crystal  space group  case  functional  remark  result
NaSr2Si3O8(OH)  P-1  silicon self-interstitial (Si_i)  ML-r2SCAN with HSE06 band edges  further charges may be stable  (0/+) CTL above the VBM 4.53 eV
Ca7MgCu8O16  P1  (1-10) surface  ML-r2SCAN  -  specific surface energy 1.12 J/m^2